compound; symmetry; method; Δn
CaAl4ZnTe6O2; P1; ML-DFT-HSE06; 0.182
Be2Ti3O8; C2/m; ML-r2SCANh, of the electrons alone, at long wavelengths; 0.323
BaCaAs2; P-62m; ML-DFT-HSE06; 0.615
Ga2Si2O7; Fd-3m; ML-r2SCAN, of the electrons alone, at long wavelengths; 0.000
BaPdGe2O7; Pc; ML-DFT-HSE06; 0.218
Cu3FeO3; Amm2; ML-DFT-HSE06; 0.220
CaMg3Ti4O12; R3; ML-r2SCANh, of the electrons alone, at long wavelengths; 0.106
K3ErC2F14; P21/c; ML-DFT-HSE06; 0.010
C10H12F4I2N2O2; P21/c; ML-r2SCAN and r2SCAN+rVV10; 0.228
GaF4; C2/c; ML-r2SCAN+U+rVV10 and HSE06; 0.074
C3H3F3N4; P21/c; ML-DFT-HSE06; 0.249
Cd(H2AsO2)2; C2/c; ML-r2SCAN and r2SCAN+rVV10; 0.082
La3AuPbS7; P63; ML-DFT-r2SCAN; 0.038
NiSiSe3; C2/m; ML-r2SCAN and r2SCAN+rVV10; 0.726
RuSe2; Pa-3; ML-DFT-HSE06; 0.000
NiPt(CP)6; Fm-3m; ML-DFT-HSE06; 0.000
TeSO4; C2; ML-HSE06, of the electrons alone, at long wavelengths; 0.325
Ca4TiRuO8; Cmmm; ML-r2SCAN+U and HSE06; 0.061
GaSiAsO5; C2/c; ML-DFT-HSE06; 0.108
NiPuO4; Imma; ML-r2SCAN+U and HSE06; 0.477
Ca2Dy2ZrPbO9; Cmc21; ML-r2SCAN and HSE06; 0.046
BaSrZnWO6; F-43m; ML-DFT-HSE06; 0.000
CuGa(SeO4)2; I4/m; ML-DFT-HSE06; 0.061
MgYAgSe3; Cmcm; ML-r2SCAN and r2SCAN+rVV10; 0.142
Na3Pr3FeSn3F21; P1; ML-r2SCAN+U and HSE06; 0.029
neptunium pentoxide (Np2O5); Cmcm; ML-DFT-HSE06; 0.180
Pr2TiVO6; P21/c; ML-DFT-HSE06; 0.058
RbNb2SbSe10; Cc; ML-HSEsol, of the electrons alone, at long wavelengths; 0.631
HfOSe; P4/nmm; ML-DFT-r2SCAN; 0.217
Sr7La4YP14N33; Cc; ML-DFT-HSE06; 0.043
Na2Mo2S3; P-1; ML-r2SCAN and r2SCAN+rVV10; 0.756
CuInZrTe4; Pc; ML-r2SCAN and r2SCAN+rVV10; 0.635